Output of a DFT surrogate for materials that may not exist:

When AgBa4Y2B8O18ICl2 (P4_2nm) is calculated with ML-r2SCAN, the εs is 9.6. We ran ML-r2SCAN+U and PBEsol+U on Sr3TeWO7 (I4mm) and found that its εs is 25.0. We ran ML-r2SCAN+U and HSE06 on CaV2O4 (Pmmn) and found that its εs is 11.0. When Ba2ScPaO6 (C2/m) is calculated with ML-LDA, the εs is 24.8.